Estimated by a model fitted to DFT

We ran ML-r2SCAN+rVV10 on the interface between Fe(110) and fluorite-type SrF2(110) (remark: this method failed a lab check: a work of adhesion's change between two substrates) and found that its work of separation is 0.63 J/m².
When Ta4AlC3(0001) on a Sn(100) substrate is calculated with ML-r2SCAN+rVV10, the work of separation is 3.01 J/m².
We ran ML-r2SCAN+rVV10 on Ca3VN3(001) on a Ca3BN3(110) substrate and found that its work of separation is 1.79 J/m².
When Ti3O(0001) on a hexagonal Co(0001) substrate is calculated with ML-r2SCAN+rVV10, the work of separation is 5.28 J/m².
We ran ML-r2SCAN+rVV10 on TmIn3(110) on a MoGe2(001) substrate and found that its work of separation is 2.43 J/m².
We ran ML-r2SCAN+rVV10 on TiSe2(0001) on an YF3(010) substrate (remark: this method failed a lab check: work of separation) and found that its work of separation is 0.25 J/m².
We ran ML-r2SCAN+rVV10 on Ag(111) on a LaCuO2(01-12) substrate (remark: this method failed a lab check: work of separation) and found that its work of separation is 0.85 J/m².
When Ca(111) on an YCu5(10-10) substrate is calculated with ML-r2SCAN+rVV10, the work of separation is 2.02 J/m².
We ran ML-r2SCAN+rVV10 on NiSb2(010) on a Cu(100) substrate and found that its work of separation is 1.87 J/m².
When Im-3m Nb(110) on Pnma Ni2Si(101) is calculated with ML-r2SCAN+rVV10, the work of separation is 4.54 J/m².
When CrSBr(001) on a BaHI(001) substrate is calculated with ML-r2SCAN+rVV10, the work of separation is 0.22 J/m².
We ran ML-r2SCAN+rVV10 on Ir(111) on a NbGe2(10-11) substrate and found that its work of separation is 4.09 J/m².